A fitted model's guesses for possibly hypothetical materials.

[ML-r2SCAN+rVV10] orthorhombic Hg4TeS3 [Pmn21], (110) facet: ionization potential (IP) = 5.50 eV
[ML-r2SCAN+rVV10] tetragonal BeSiN2 [P-4m2], (112) facet: ionization potential (IP) = 6.37 eV
[ML-r2SCAN] Cs5AtCl4 [I4/m], (101) surface: ionization potential (IP) = 5.00 eV
[ML-r2SCAN+U] hexagonal ZrMnO3 [P63cm], (11-20) facet: ionization potential (IP) = 5.06 eV
[ML-r2SCAN] tetragonal Ga2Cd3O6 [I4/mmm], (105) facet: ionization potential (IP) = 5.81 eV
[ML-r2SCAN+U] MgZnFe5SnO9 [Pnma], (001) surface: ionization potential (IP) = 4.33 eV
[ML-r2SCAN] monoclinic SnCuSbS [Cc], (010) facet: ionization potential (IP) = 4.75 eV
[ML-r2SCAN+rVV10] rhombohedral TbTlTe2 [R-3m], (01-18) facet (remark: 4f levels left out): ionization potential (IP) = 4.57 eV